compound  symmetry  system  functional  remark  result
Cs$_2$Pt$_3$Se$_4$  Fmmm  -  ML-HSE06  -  estimated band gap 2.1 eV
CaYMg$_2$Al$_4$Ag$_8$  R$\bar{3}$m  -  ML-r2SCAN  -  shear modulus 33 GPa
La$_3$Mg$_2$Co$_4$Ni$_4$As$_8$  P4/nmm  -  ML-r2SCAN  -  bulk modulus 113 GPa
Cs$_2$Li$_2$SnTe$_4$  C222  (111) surface  ML-r2SCAN+rVV10  -  surface energy 0.3 J/m²
NdS$_2$ (100)/Ga$_2$AsP (001) [zincblende (100)] junction  -  -  ML-r2SCAN+rVV10 with HSE06 band edges  4f levels left out  valence offset (film less substrate) -1.1 eV
film of MnPt on SiO$_2$  -  -  ML-r2SCAN  a learned potential made the glass  unrelaxed work of separation 0.8 J/m²
Ge$_4$Te$_3$  P2/m  -  ML-r2SCAN  -  bulk modulus 33 GPa
Ta  Im-3m  dilute La solute  ML-r2SCAN  -  heat of solution from its element 2.9 eV